| compound | symmetry | case | functional | remark | result |
|---|---|---|---|---|---|
| Sc2CuB6 | Pbam | - | ML-r2SCAN meta-GGA | - | formation energy -0.63 eV per atom |
| amorphous As59Ge13Te28 | - | - | ML-r2SCAN+rVV10 | a learned potential made the glass | volumetric mass density 5.10 g cm⁻³ |
| Ba(OH)2·3H2O | Pnma | (100) facet, from the bulk band edges | ML-r2SCAN meta-GGA | - | E_vac − E_VBM 5.59 eV |
| Ta3Ni7Te7 | R3m | - | ML-r2SCAN meta-GGA | - | shear modulus μ 23.9 GPa |
| junction between AlAs and In0.5Al0.5As0.75Sb0.25, strained to GaSb (001) | - | - | ML-HSE06+SOC | this method failed a lab check | valence band discontinuity ΔE_v (positive if higher in AlAs) -0.23 eV |
| AlNOF4 | Cmcm | - | ML-r2SCAN+U | without LO-TO splitting | highest optical phonon frequency at Γ 1824 1/cm |
| Sr26MnO27 | Fm-3m | (211) surface, from the bulk band edges | ML-HSE06 hybrid DFT | - | E_vac − E_VBM 3.89 eV |
| Nb2Ga3Fe2 | P3m1 | - | ML-r2SCAN meta-GGA | without LO-TO splitting | highest optical phonon frequency at Γ 295 1/cm |
| AlSb(110)/TiPt8 interface | - | - | ML-r2SCAN meta-GGA | - | interfacial energy -1.11 J m-2 |
| Cu2GeSe4 | I4_1/amd | - | ML-r2SCAN meta-GGA | - | average linear thermal expansion coefficient at 300 K 12.0 10⁻⁶/K |
| dimagnesium silicate | Fd-3m | fluorine substitutional on oxygen | ML-HSE06 hybrid DFT | further charges may be stable | (0/+1) charge transition level above the VBM 5.70 eV |
| MgCdSn2As4 | I-4 | gadolinium substitutional on magnesium, in the growth regime where the defect forms most readily | ML-r2SCAN+rVV10 with HSE06 band edges | further charges may be stable | defect formation energy at mid-gap 1.21 eV |